Crystal	Method	Remark	Separation work [J/m^2]
ThO2(110) covered by Sr(111)	ML-r²SCAN+rVV10	this method failed a lab check	1.02
B-terminated MoB2(0001) covered by Ru(0001)	ML-r²SCAN+rVV10	this method failed a lab check	4.69